Machine-learning estimates, not calculations

ML-r2SCAN+rVV10 run on film of tetragonal Pt3Ge(211) on cubic TbMg(111) finished: ideal work of separation (W_sep) = 3.99 J m-2
ML-r2SCAN+rVV10 run on C2/m Hf2Te(100) on R-3 MgTiO3(10-14) (remark: this method failed a lab check: work of separation) finished: ideal work of separation (W_sep) = 1.34 J m-2
ML-r2SCAN+rVV10 run on film of trigonal TiSe2(0001) on trigonal PtS2(0001) (remark: this method failed a lab check: work of separation) finished: ideal work of separation (W_sep) = 0.36 J m-2
ML-r2SCAN+rVV10 run on film of cubic LaMg(110) on rhombohedral RbTmS2(0001) (remark: this method failed a lab check: work of separation) finished: ideal work of separation (W_sep) = 0.19 J m-2
ML-r2SCAN+rVV10 run on film of hexagonal Sc5Si3(10-10) on monoclinic TaSb2(10-1) finished: ideal work of separation (W_sep) = 1.96 J m-2
ML-r2SCAN+rVV10 run on film of cubic GaP(100) on cubic ZnS(110) finished: ideal work of separation (W_sep) = 0.69 J m-2
ML-r2SCAN+rVV10 run on P63/mmc Nb2GaC(10-10) on P42/mnm MgF2(110) (remark: this method failed a lab check: work of separation) finished: ideal work of separation (W_sep) = 0.82 J m-2
ML-r2SCAN+rVV10 run on film of tetragonal ZrSiS(001) on tetragonal LaCuOS(001) (remark: this method failed a lab check: work of separation) finished: ideal work of separation (W_sep) = 0.9 J m-2
ML-r2SCAN+rVV10 run on R-3m PtCoO2(0001) on R-3m NaLuS2(0001) (remark: this method failed a lab check: work of separation) finished: ideal work of separation (W_sep) = 1.23 J m-2
ML-r2SCAN+rVV10 run on film of tetragonal HfH2(101) on hexagonal ZrB2(10-11) finished: ideal work of separation (W_sep) = 3.03 J m-2
ML-r2SCAN+rVV10 run on film of cubic NdPt2(110) on cubic Rh(110) finished: ideal work of separation (W_sep) = 4.25 J m-2
ML-r2SCAN+rVV10 run on TiN(001)/PdSi(111) interface (remark: this method has passed no lab check, and failed one on pairs that react) finished: separation work = 1.59 J m-2
ML-r2SCAN+rVV10 run on film of hexagonal Nb4AlC3(0001) on orthorhombic ZrSi2(010) finished: ideal work of separation (W_sep) = 5.13 J m-2
ML-r2SCAN+rVV10 run on I4/mmm MoSi2(001) on R-3m Bi2Te2Se(0001) (remark: this method failed a lab check: work of separation) finished: ideal work of separation (W_sep) = 0.53 J m-2
ML-r2SCAN+rVV10 run on film of hexagonal NiSb(10-10) on cubic YB12(110) finished: ideal work of separation (W_sep) = 2.13 J m-2
ML-r2SCAN+rVV10 run on film of hexagonal Ti5Si3(10-10) on cubic BaZrO3(110) (remark: this method failed a lab check: work of separation) finished: ideal work of separation (W_sep) = 2.31 J m-2
ML-r2SCAN+rVV10 run on film of rhombohedral LiPb(10-11) on orthorhombic Fe3Al2Si4(001) finished: ideal work of separation (W_sep) = 1.85 J m-2
ML-r2SCAN+rVV10 run on film of tetragonal InBi(001) on cubic TaIr3(100) finished: ideal work of separation (W_sep) = 2.95 J m-2
ML-r2SCAN+rVV10 run on Cmcm TiSi2(010) on P6/mmm YSi2(10-10) finished: ideal work of separation (W_sep) = 2.49 J m-2
ML-r2SCAN+rVV10 run on film of cubic Ti3AlN(110) on orthorhombic V3B4(001) finished: ideal work of separation (W_sep) = 5.45 J m-2
ML-r2SCAN+rVV10 run on film of trigonal GeO2(10-10) on rhombohedral Fe2O3(01-12) finished: ideal work of separation (W_sep) = 2.48 J m-2
ML-r2SCAN+rVV10 run on film of cubic HfB12(111) on hexagonal AuSn(0001) finished: ideal work of separation (W_sep) = 2.84 J m-2
ML-r2SCAN+rVV10 run on C2/m Ga2O3(100) on Fm-3m K2O(110) finished: ideal work of separation (W_sep) = 0.9 J m-2
ML-r2SCAN+rVV10 run on P63/mmc MnTe(10-12) on Fddd RuGa2(010) finished: ideal work of separation (W_sep) = 1.47 J m-2